ML-r2SCAN on a learned potential's paths gives Y migration by the vacancy mechanism in Y2S3 (R-3c) (charge: 3, path: the easiest) a migration energy of 1.50 eV.

ML-r2SCAN gives a-Hf0.68Al0.16Si0.12Zr0.04O1.92 (remark: a learned potential made the glass) a dielectric constant κ (static) of 15.4.

ML-r2SCAN predicts that Cs3TiF7 (cesium titanium fluoride) (P4/mbm, #127) (remark: without LO-TO splitting) has an ω_max(Γ) of 622 cm-1.

ML-r2SCAN+rVV10 predicts that amorphous Al58B36Ge6 oxide (remark: a learned potential made the glass) has an elastic modulus (E) of 108 GPa.

ML-r2SCAN predicts that Co0.49Ga0.44Zr0.07 metallic glass (remark: a learned potential made the glass) has a density of 8.18 g/cm3.

ML-HSE06 predicts that Ba(P3)F (P4/nmm, #129) (remark: without LO-TO splitting) has an ω_max(Γ) of 475 cm-1.

ML-r2SCAN gives Mg and Cu on each other's sites in Cu7Mg (Fm-3m) (charge: 0) a formation energy of a close antisite pair of 0.06 eV.

ML-r2SCAN gives a neutral vacant Se site in GaSeCl (Pnnm, #58) (selenium chemical potential at its upper limit) an E_form of 2.58 eV.

ML-HSE06 predicts that Li3TlFeSbO6 (P-1, #2) has an estimated energy band gap of 3.32 eV.

an ML model of a dielectric-dependent hybrid+SOC predicts that the junction between bismuth scandate and sodium tantalate, (001) orientation, at the in-plane lattice constant of BaHfTe3 (remark: this method failed a lab check) has a conduction band lineup (NaTaO3 measured from BiScO3) of -0.13 eV.

ML-r2SCAN gives CuMg2V2O8 (copper magnesium vanadium oxide) (P2_1/c, #14) (for T = 300 K) an isotopically pure lattice thermal conductivity of 6.9 W/mK.

ML-r2SCAN+rVV10 with HSE06 band edges predicts that Ccce AuSn4 (001) on Cmcm tantalum(V) nitride (001) (remark: this method failed a lab check) has an n-type barrier height of 0.39 eV.

ML-PBEsol gives the intermetallic HfPd2Mg2(010) surface (Cmcm, #63) a γ_surf of 1.07 J/m².

ML-G0W0 with spin-orbit coupling gives LaGdYGa3O9 (C2/m, #12) an estimated energy band gap of 5.79 eV.

ML-BEEF-vdW, on RPBE's structures predicts that the Mg3Ti3In3Ni20P9(211) surface (P-4, #81) has an adsorption energy ΔE_ads of CO calculated with the BEEF-vdW functional of -1.60 eV.

ML-r2SCAN predicts that zirconia with a Pt3Ag metal gate (remark: a learned potential made the glass; this method failed a lab check) has a Φm,eff of 4.76 eV.